Q: What does ML-r2SCAN+rVV10 with HSE06 band edges give for the CaWO$_{4}$(001) (scheelite type)/Zr(0001) interface?
A: The barrier height Φ$_{Bn}$ is 1.0 eV.